{"compound": "silver(111) coating on Ti-terminated Ti2SC(0001) (211 MAX type)", "method": "ML-r²SCAN+rVV10", "remark": "this method failed a lab check", "ideal work of separation [J/m²]": 3.3}
{"compound": "Pb(001) on LaPO4(001) (monazite structure)", "method": "ML-r²SCAN+rVV10", "remark": "this method failed a lab check", "ideal work of separation [J/m²]": 0.4}
{"compound": "nickel monoaluminide (110) coating on diplatinum silicide (100) (ThH2 type)", "method": "ML-r²SCAN+rVV10", "remark": "this method failed a lab check", "ideal work of separation [J/m²]": 3.2}
{"compound": "Hf(0001) on MoN(10−10) (δ-MoN structure)", "method": "ML-r²SCAN+rVV10", "remark": "this method failed a lab check", "ideal work of separation [J/m²]": 4.5}
{"compound": "Sb(0001) on LaScO3(100) (orthorhombic perovskite structure)", "method": "ML-r²SCAN+rVV10", "remark": "this method failed a lab check", "ideal work of separation [J/m²]": 0.4}
{"compound": "scandium(0001) coating on magnesium tungstate (010) (wolframite type)", "method": "ML-r²SCAN+rVV10", "remark": "this method failed a lab check", "ideal work of separation [J/m²]": 2.4}
{"compound": "Cu3Au(111) on VN(001) (rock salt structure)", "method": "ML-r²SCAN+rVV10", "remark": "this method failed a lab check", "ideal work of separation [J/m²]": 1.7}
{"compound": "iron(110) coating on tantalum monoboride (111) (CrB type)", "method": "ML-r²SCAN+rVV10", "remark": "this method failed a lab check", "ideal work of separation [J/m²]": 4.8}
{"compound": "CuPd(110) coating on titanium monosilicide (210) (FeB type)", "method": "ML-r²SCAN+rVV10", "remark": "this method failed a lab check", "ideal work of separation [J/m²]": 3.6}
{"compound": "Zn(0001) on Ti2N(110) (anti-rutile structure)", "method": "ML-r²SCAN+rVV10", "remark": "this method failed a lab check", "ideal work of separation [J/m²]": 2.9}
{"compound": "CuAu(101) coating on La-terminated lanthanum oxyorthosilicate (010) (X1 oxyorthosilicate type)", "method": "ML-r²SCAN+rVV10", "remark": "this method failed a lab check", "ideal work of separation [J/m²]": 0.8}
{"compound": "cerium(001) coating on yttrium fluoride (010) (β-YF3 type)", "method": "ML-r²SCAN+rVV10", "remark": "this method failed a lab check", "ideal work of separation [J/m²]": 0.7}
{"compound": "rhenium(0001) coating on SrVO3(110) (cubic perovskite type)", "method": "ML-r²SCAN+rVV10", "remark": "this method failed a lab check", "ideal work of separation [J/m²]": 1.8}
{"compound": "potassium(110) coating on dititanium nitride (101) (anti-rutile type)", "method": "ML-r²SCAN+rVV10", "remark": "this method failed a lab check", "ideal work of separation [J/m²]": 0.8}
{"compound": "cerium(111) coating on W-terminated tungsten carbide (0001) (tungsten carbide type)", "method": "ML-r²SCAN+rVV10", "remark": "this method failed a lab check", "ideal work of separation [J/m²]": 3.4}
{"compound": "bismuth(0001) coating on potassium chloride (110) (rock salt type)", "method": "ML-r²SCAN+rVV10", "remark": "this method failed a lab check", "ideal work of separation [J/m²]": 0.2}
{"compound": "copper(001) coating on titanium carbide (001) (rock salt type)", "method": "ML-r²SCAN+rVV10", "remark": "this method failed a lab check", "ideal work of separation [J/m²]": 2.6}
{"compound": "tantalum(110) coating on vanadium carbide (001) (rock salt type)", "method": "ML-r²SCAN+rVV10", "remark": "this method failed a lab check", "ideal work of separation [J/m²]": 4.2}
{"compound": "bismuth(0001) coating on yttrium orthoaluminate (100) (orthorhombic perovskite type)", "method": "ML-r²SCAN+rVV10", "remark": "this method failed a lab check", "ideal work of separation [J/m²]": 0.4}
{"compound": "osmium(0001) coating on yttrium orthovanadate (100) (zircon type)", "method": "ML-r²SCAN+rVV10", "remark": "this method failed a lab check", "ideal work of separation [J/m²]": 1.0}
{"compound": "nickel monoaluminide (110) coating on B-terminated aluminum diboride (0001) (aluminium diboride type)", "method": "ML-r²SCAN+rVV10", "remark": "this method failed a lab check", "ideal work of separation [J/m²]": 3.1}
{"compound": "Cu3Au(111) coating on strontium fluoride (110) (fluorite type)", "method": "ML-r²SCAN+rVV10", "remark": "this method failed a lab check", "ideal work of separation [J/m²]": 0.5}
{"compound": "lead(001) coating on iridium oxide (101) (rutile type)", "method": "ML-r²SCAN+rVV10", "remark": "this method failed a lab check", "ideal work of separation [J/m²]": 1.6}
{"compound": "bismuth(0001) coating on tungsten monoboride (112) (α-MoB type)", "method": "ML-r²SCAN+rVV10", "remark": "this method failed a lab check", "ideal work of separation [J/m²]": 1.1}
{"compound": "gallium(010) coating on V-terminated trivanadium silicide (001) (A15 type)", "method": "ML-r²SCAN+rVV10", "remark": "this method failed a lab check", "ideal work of separation [J/m²]": 3.1}
{"compound": "osmium(0001) coating on C-terminated Ti3AlC(111) (antiperovskite type)", "method": "ML-r²SCAN+rVV10", "remark": "this method failed a lab check", "ideal work of separation [J/m²]": 5.5}
{"compound": "nickel(001) coating on Ti-terminated titanium diboride (0001) (aluminium diboride type)", "method": "ML-r²SCAN+rVV10", "remark": "this method failed a lab check", "ideal work of separation [J/m²]": 5.7}
{"compound": "thallium(0001) coating on yttrium orthosilicate (−111) (X2 oxyorthosilicate type)", "method": "ML-r²SCAN+rVV10", "remark": "this method failed a lab check", "ideal work of separation [J/m²]": 0.6}
{"compound": "iridium(001) coating on bismuth oxychloride (001) (matlockite type)", "method": "ML-r²SCAN+rVV10", "remark": "this method failed a lab check", "ideal work of separation [J/m²]": 0.6}
{"compound": "aluminum(111) coating on molybdenum trioxide (100) (molybdite type)", "method": "ML-r²SCAN+rVV10", "remark": "this method failed a lab check", "ideal work of separation [J/m²]": 1.8}
{"compound": "V(110) on Ga2O3(100) (β-gallia structure)", "method": "ML-r²SCAN+rVV10", "remark": "this method failed a lab check", "ideal work of separation [J/m²]": 2.3}
{"compound": "lead(111) coating on Sr-terminated strontium hafnate (101) (orthorhombic perovskite type)", "method": "ML-r²SCAN+rVV10", "remark": "this method failed a lab check", "ideal work of separation [J/m²]": 0.6}